Estimated by a model fitted to DFT

{"compound": "cubic TbHg (110)/cubic CoSi₂ (111)", "method": "estimated r²SCAN+rVV10", "work of separation per unit area [J/m²]": 2.64}
{"compound": "Y (0001)–HfO₂ (111) (baddeleyite type) interface", "method": "estimated r²SCAN+rVV10", "remark": "this method failed a lab check: a work of adhesion's change between two substrates", "interface separation energy [J/m²]": 1.96}
{"compound": "fcc Al (111)/orthorhombic ScAlN₂ (110) [wurtzite (10-10)]", "method": "estimated r²SCAN+rVV10", "remark": "this method failed a lab check: work of separation", "work of separation per unit area [J/m²]": 1.83}
{"compound": "marcasite-type CuSe₂ (101)/cubic ScAs (100)", "method": "estimated r²SCAN+rVV10", "work of separation per unit area [J/m²]": 0.69}
{"compound": "fcc Al (110)/tetragonal TlInSe₂ (100)", "method": "estimated r²SCAN+rVV10", "remark": "this method failed a lab check: work of separation", "work of separation per unit area [J/m²]": 0.5}
{"compound": "cubic ScPt₃ (110)/tetragonal TiSb₂ (101)", "method": "estimated r²SCAN+rVV10", "work of separation per unit area [J/m²]": 3.25}
{"compound": "cubic Ni₃Ge (110)/tetragonal Mo₅Si₃ (110)", "method": "estimated r²SCAN+rVV10", "work of separation per unit area [J/m²]": 5.3}
{"compound": "orthorhombic Ru₄Si₃ (001)/rhombohedral RbErS₂ (0001)", "method": "estimated r²SCAN+rVV10", "remark": "this method failed a lab check: work of separation", "work of separation per unit area [J/m²]": 0.38}
{"compound": "hexagonal NiSb (10-10)/TiO₂ (101) (I4₁/amd)", "method": "estimated r²SCAN+rVV10", "remark": "this method failed a lab check: work of separation", "work of separation per unit area [J/m²]": 0.36}
{"compound": "cubic SrO (100)/cuprite Cu₂O (110)", "method": "estimated r²SCAN+rVV10", "work of separation per unit area [J/m²]": 1.55}
{"compound": "α-Pt₂Si (100)/rhombohedral Bi (0001)", "method": "estimated r²SCAN+rVV10", "work of separation per unit area [J/m²]": 1.2}
{"compound": "Fm-3m Pd(100) on Im-3m Fe(100)", "method": "estimated r²SCAN+rVV10", "work of separation per unit area [J/m²]": 4.88}